Learned estimates of DFT results for possibly hypothetical materials (not simulated directly)

Q: What does an ML model of a learned potential give for Se₅₈Ge₂₉Te₁₃ glass?
A: The ρ is 4.18 g/cc.

Q: What does ML-HSE give for Cr₄Am₂LiCsO₁₆ (space group #119)?
A: The predicted band-gap energy is 2.58 eV.

Q: What does ML-GGA-PBEsol give for Mo₂La₆Ba₃O₁₇ (space group #62)?
A: The static dielectric constant κ is 32.1.

Task: estimate the ML-r²SCAN with HSE06 band edges result for a Snᵢ center in zinc tin arsenide (ZnSnAs₂) (space group #122) (in the growth that favours it most) (remark: further charges may be stable).
Answer: defect formation energy E^f for a mid-gap Fermi level 3.03 eV

Q: What does ML-HSE06 with spin–orbit coupling give for the In₀.₄₃₇₅Ga₀.₅₆₂₅As₀.₂₅P₀.₇₅/In₀.₂₅Al₀.₇₅As₀.₈₁₂₅Sb₀.₁₈₇₅ heterojunction grown on AlP(001) (remark: this method failed a lab check)?
A: The barrier height for holes going from In₀.₄₃₇₅Ga₀.₅₆₂₅As₀.₂₅P₀.₇₅ to In₀.₂₅Al₀.₇₅As₀.₈₁₂₅Sb₀.₁₈₇₅ is -0.38 eV.

Task: estimate the ML-r²SCAN+rVV10 result for Ra₂AsBr (space group #166).
Answer: ΔEf -1.77 eV/atom

Task: estimate the ML-r²SCAN+rVV10 result for Cmcm TlI(111) on Pbcm PbO(100) (remark: this method failed a lab check).
Answer: work of separation 0.30 J/m^2

Task: estimate the ML-r²SCAN+rVV10 result for CaP2S6 (space group C2/c).
Answer: electron effective mass 1.53 m_0

Task: estimate the ML-r²SCAN+rVV10 result for Cu₃Au(111) bonded to Al₂O₃(112̄0) (corundum type) (remark: this method failed a lab check).
Answer: work of separation 1.03 J/m^2

Task: estimate the ML-r²SCAN result for CuCoHf₂Ge₂ (space group #156).
Answer: K0 154 GPa

Task: estimate the ML-r²SCAN result for Rh₈Ti₄ScY (space group #8).
Answer: K0 178 GPa

Q: What does ML-HSE give for GaIn₂BiSe₆(011) (space group #74) (from the bulk band edges)?
A: The ionization energy is 5.76 eV.